{"formula": "β-AlGaO3/β-AlIn0.25Ga0.75O3 heterojunction on a (010) β-Al0.75In0.5Ga0.75O3 substrate", "xc": "an ML model of a dielectric-dependent hybrid + spin-orbit coupling", "remark": "this method failed a lab check", "VBO (β-AlGaO3 − β-AlIn0.25Ga0.75O3) [eV]": 0.10}
{"formula": "Rb3Y3Zr2Ni16", "sg": "Pmm2", "case": "(001) surface", "xc": "ML-r2SCAN", "E_vac − E_F [eV]": 2.19}
{"formula": "a-Si0.67Y0.21P0.12O1.96", "xc": "ML-r²SCAN+rVV10", "remark": "a learned potential made the glass", "ρ [g/cc]": 2.90}
{"formula": "Ca5Ag3 on O-terminated diamond(111)", "xc": "ML-r²SCAN with HSE06 band edges", "remark": "this method failed a lab check", "electron barrier height [eV]": 4.24}
{"formula": "Y2Au on 6H-SiC(0001)", "xc": "ML-r²SCAN with HSE06 band edges", "remark": "this method failed a lab check", "electron barrier height [eV]": 0.97}
{"formula": "K0.5Na0.5TaO3/BiIn0.25Lu0.75O3 heterojunction on a (001) PbHf0.75Sn0.25O3 substrate", "xc": "an ML model of a dielectric-dependent hybrid + spin-orbit coupling", "remark": "this method failed a lab check", "VBO (K0.5Na0.5TaO3 − BiIn0.25Lu0.75O3) [eV]": -0.77}
{"formula": "Rh(100)/ML SnO contact", "xc": "ML-r²SCAN+rVV10 with HSE06 band edges", "remark": "this method failed a lab check", "electron barrier height [eV]": 2.08}
{"formula": "ZnSe(110) covered by YPb3", "xc": "ML-r2SCAN", "energy per unit interface area [J/m2]": -0.51}
{"formula": "La2GaGe", "sg": "P21/m", "xc": "ML-PBEsol", "room-temperature resistivity [micro-ohm cm]": 86}
{"formula": "Be2Ti3C4", "sg": "R-3m, no. 166", "xc": "ML-r2SCAN", "predicted energy gap [eV]": 0.00}
{"formula": "amorphous Al52P37Si11 oxide", "xc": "ML-r²SCAN+rVV10", "remark": "a learned potential made the glass", "ρ [g/cc]": 2.59}
{"formula": "a-Y0.49Al0.29Si0.11Sr0.11O1.5", "xc": "ML-HSE06", "remark": "a learned potential made the glass", "predicted band gap (tail states included) [eV]": 5.16}
{"formula": "Ni8Co3Sc2Rb3O23", "sg": "P3m1, no. 156", "xc": "ML-r²SCAN+U+rVV10", "compression modulus [GPa]": 79}
{"formula": "a-Fe0.47Ni0.41Se0.12", "xc": "ML-r2SCAN", "remark": "a learned potential made the glass", "ρ [g/cc]": 7.93}
{"formula": "amorphous tantalum silicon oxynitride (Si/(Ta+Si) = 0.38, N/(N+O) = 0.12)", "xc": "an ML model of a learned potential", "ρ [g/cc]": 5.29}
{"formula": "ZnCo3", "sg": "P4/mmm, no. 123", "case": "(100) facet", "xc": "ML-r2SCAN", "γ_surf [J/m2]": 2.15}